Predictions of a model fitted to DFT for known or invented materials (not calculations)

When a neutral V_Au center in Si3Ge2P5Au5 (space group P-62m) (Au-rich conditions) is calculated with ML-r2SCAN meta-GGA, the ΔEf is 0.69 eV.
When a neutral V_Ir center in Ir3Pt2P2 (space group P4/nmm) (Ir-rich conditions) is calculated with ML-r2SCAN meta-GGA, the ΔEf is 0.61 eV.